Machine-learning estimates, not calculations

When R-3m MoB2(10-14) deposited on Pm-3m Ti3InN(111) is calculated with ML-predicted r2SCAN+rVV10, the work of separation is 4.3 J m⁻². We ran ML-predicted r2SCAN+rVV10 on Pm-3n Nb3Pt(111) on I41/amd CaCrO4(100) (remark: this method failed a lab check: work of separation) and found that its work of separation is 3.2 J m⁻². We ran ML-predicted r2SCAN+rVV10 on Fd-3m TiW(110) [bcc (110)] deposited on Fm-3m HfN(100) and found that its work of separation is 2.9 J m⁻². When Fm-3m Ca(100) deposited on R-3m Sr3P2O8(0001) is calculated with ML-predicted r2SCAN+rVV10 (remark: this method failed a lab check: work of separation), the work of separation is 0.5 J m⁻². We ran ML-predicted r2SCAN+rVV10 on R-3 CaSnO3(0001) deposited on Fd-3m Co3O4(111) and found that its work of separation is 1.8 J m⁻². When I4/mcm RbN3(101) deposited on Pnma CaSc2O4(001) is calculated with ML-predicted r2SCAN+rVV10, the work of separation is 0.8 J m⁻². We ran ML-predicted r2SCAN+rVV10 on F-43m CdSe(110) deposited on C2/c SrSiO3(100) and found that its work of separation is 0.7 J m⁻². When P-4m2 Si3Ge(110) [diamond structure (100)] deposited on C2/m As2Te3(001) is calculated with ML-predicted r2SCAN+rVV10, the work of separation is 1.3 J m⁻². When P4/mmm MnPd(001) deposited on P6_3/mmc Tc(10-10) is calculated with ML-predicted r2SCAN+rVV10, the work of separation is 4.5 J m⁻². When Pa-3 PdAs2(110) deposited on Pm-3m BaZrO3(110) is calculated with ML-predicted r2SCAN+rVV10 (remark: this method failed a lab check: work of separation), the work of separation is 1.2 J m⁻². We ran ML-predicted r2SCAN+rVV10 on I4/mmm La2BiO2(101) deposited on Pm-3m FeRh(110) and found that its work of separation is 1.9 J m⁻². When I4/m Nb21S8(110) on P4/mmm FePd(001) is calculated with ML-predicted r2SCAN+rVV10, the work of separation is 4.8 J m⁻². When Ibam V6Si5(010) on Pm-3m HoMg(100) is calculated with ML-predicted r2SCAN+rVV10, the work of separation is 3.2 J m⁻². When R-3c Zr3O(0001) deposited on Fd-3m YPt2(111) is calculated with ML-predicted r2SCAN+rVV10, the work of separation is 4.7 J m⁻². We ran ML-predicted r2SCAN+rVV10 on P4/mmm CoPt(100) on Pa-3 RuSe2(100) (remark: this method failed a lab check: work of separation) and found that its work of separation is 2.2 J m⁻². When C2/m Nb2Se(001) deposited on Pnma Sr3GeO(010) is calculated with ML-predicted r2SCAN+rVV10 (remark: this method failed a lab check: work of separation), the work of separation is 1.2 J m⁻².